Machine-learning estimates, not calculations

Crystal & Theory & Interface separation energy [J/m^2] \\
\hline
P2$_1$/c LaTaO$_4$(001)/P$\bar{3}$m1 Ho$_2$O$_2$Se(01$\bar{1}$1) & ML-predicted r2SCAN+rVV10 & 1.14 \\
P2$_1$3 CoSi(100)/Pm$\bar{3}$m TiRe(110) & ML-predicted r2SCAN+rVV10 & 4.77 \\
Pm-3m YPd3(110) on Fm-3m LaS(100) & ML-predicted r2SCAN+rVV10 & 2.28 \\
P2$_1$/c BaO$_2$H$_2$(001)/P$\bar{3}$m1 Er$_2$O$_2$Se(0001) & ML-predicted r2SCAN+rVV10 & 0.93 \\
Pmmn Ag$_3$Sn(001)/Cmcm CaAg(111) & ML-predicted r2SCAN+rVV10 & 1.65 \\
P-43m Cu3VSe4(110) on Pnma NdGaO3(001) & ML-predicted r2SCAN+rVV10 & 1 \\
Pm-3m PdCu3(110) on I4/mmm In(001) & ML-predicted r2SCAN+rVV10 & 2.74 \\
Im-3m Na(100) on Pnnm Pd2B(010) & ML-predicted r2SCAN+rVV10 & 1.78 \\